Values estimated by a neural network for known or invented materials (not first-principles results).

According to ML-DFT-r2SCAN, the lanthanum rhodium silicide La3Rh4Si4 (space group I-43m) has a bulk modulus of 131 GPa.

According to ML-r2SCAN+rVV10, In2GaBi4 intermetallic (space group I-4m2) has a shear modulus of 9 GPa.

According to ML-DFT-r2SCAN, Al0.62B0.2Si0.18O0.252N0.892 glass (remark: a learned potential made the glass) has a static dielectric constant of 9.

At the ML-r2SCAN+rVV10 with HSE06 band edges level, Cu(111)/β-NaFeO2-structured MgSiN2(010) shows an electron barrier of 3.0 eV.

At the ML-r2SCAN+rVV10 level, I4/mcm Nb5Si3(110) on I-42d AgInS2(101) (remark: this method failed a lab check) shows a work of separation of 2.7 J/m².

At the ML model of a dielectric-dependent hybrid+SOC level, Ba0.5Sr0.5TiO3/PbTi0.75Ge0.25O3 on BaTiO3(001) (remark: this method failed a lab check) shows a hole barrier from the first layer into the second of -0.8 eV.

According to ML-r2SCAN+rVV10 with HSE06 band edges, 1L-GeSe/Ru(0001) (remark: this method failed a lab check) has an electron barrier of 0.8 eV.

According to ML-r2SCAN+rVV10 with HSE06 band edges, Cmcm ZrSi2(021) on Cmcm MgTi2O5(001) (remark: this method failed a lab check) has an electron barrier of 0.7 eV.

At the ML-r2SCAN+rVV10 with HSE06 band edges level, monolayer PdSe2 on In(001) (remark: this method failed a lab check) shows an electron barrier of 0.7 eV.

At the ML-r2SCAN with HSE06 band edges level, a La-for-Ba substitution in barium tungsten oxide Ba3W2O9 (space group R-3c) (in the growth that favours it most) (remark: further charges may be stable) shows a formation energy with Fermi level in mid gap of -0.3 eV.

According to ML-r2SCAN with HSE06 band edges, AlGaSb2(110) with a PdZn overlayer (remark: this method failed a lab check) has an electron barrier of 0.4 eV.

At the ML-DFT-HSE06 level, the (11-2) surface of LaP5 (space group P21/m) (from the bulk band edges) shows an ionization potential of 4.9 eV.

According to ML-DFT-r2SCAN, a neutral Si vacancy in Ca2Si6CN10 (space group Imm2) (Si-rich) has a defect formation energy of 8.1 eV.

At the ML-DFT-r2SCAN level, the (012) surface of TiVPt4 (space group Pmmm) shows a work function of 4.9 eV.

According to ML-DFT-r2SCAN, Mg4FeGa12 intermetallic (space group Im-3m) has an energy of formation of 0.0 eV per atom.

At the ML-DFT-r2SCAN level, a crystalline Ag3Ni electrode on a-Al2O3 (remark: a learned potential made the glass) shows a unrelaxed work of separation of 0.7 J/m².

At the ML-DFT-HSE06 level, Ca4MnIn2GaBiS11 (space group P-1) shows an estimated band gap of 2.4 eV.

According to ML-HSE06+D3, AlSb15Cl48 (space group Cm) has an estimated band gap of 4.0 eV.

According to ML-DFT-r2SCAN, the barium yttrium molybdenum oxide Ba3Y2MoO9 (space group Immm) has an electronic permittivity of 4.5.

At the ML-r2SCAN+rVV10 level, Si16Ga4S40Se40 glass (remark: a learned potential made the glass) shows a Young's modulus of 12 GPa.

According to ML-DFT-HSE06, Nb on Zr's site in FeZrTe (space group F-43m) (remark: further charges may be stable) has a transition level above valence band (0/-1) of 1.5 eV.

According to ML-DFT-r2SCAN, the calcium bismuth tantalum oxide CaBiTaO5 (space group P21/c) (remark: without LO-TO splitting) has a top optical phonon of 851 cm⁻¹.

According to ML-r2SCAN, quasi-harmonic to first order, Rh16Sb15Se (space group I-43m) has a mean linear thermal expansion at 300 K by r2SCAN of 9 10⁻⁶/K.

According to ML-DFT-r2SCAN, Ca3ZnP8Ir8 (space group P-4m2) has a plasma frequency of 3.3 eV.

At the ML-r2SCAN+rVV10 level, YWO3 (space group C2/m) shows an estimated band gap of 0.8 eV.

According to an ML model of the study of a defect (r2SCAN+rVV10, against HSE06's band edges), a Cd-for-Al substitution in Al2SeS (space group R3m) (remark: further charges may be stable) has a defect's formation energy in mid-gap, under the growth that favours it of 0.9 eV.

According to ML-DFT-r2SCAN, SrCaMoTe4 (space group Cmme) has an energy of formation of -1.1 eV per atom.

According to ML-r2SCAN+rVV10 with HSE06 band edges, the Fm-3m Cu(110)/R-3c Ga2O3(0001) interface (remark: this method failed a lab check) has an electron barrier of 1.4 eV.

According to ML-r2SCANh, LaTmO2Te (space group I4mm) has an energy of formation of -3.4 eV per atom.

According to ML-r2SCAN+rVV10 with HSE06 band edges, the F-43m GaSb(111)A/R-3m CdCN2(01-12) interface has a valence offset (film less substrate) of 1.9 eV.

At the ML-DFT-r2SCAN level, the ruthenium iridium boride RuIr2B2 (space group P63/mmc) shows an energy of formation of -0.2 eV per atom.

At the ML-r2SCAN+rVV10 with HSE06 band edges level, 1L-GaSe/PtTe (remark: this method failed a lab check) shows an electron barrier of 1.4 eV.